Cu (111) on top of RuO2 (100)
functional: ML-r²SCAN+rVV10
remark: this method failed a lab check
angle of contact: 88 °

calcium chloride CaCl2 [No. 164]
functional: ML-r²SCAN+rVV10 shifted to the HSE06 gap
refractive index at 589 nm (E ⊥ c): 1.69

Ni6C2B [No. 15]
functional: ML-r2SCAN
ω_max: 767 cm-1

Y-Zn-Al compound Y4ZnAl3 [No. 221]
functional: ML-r²SCAN+rVV10
reflectivity at 633 nm: 59.4 %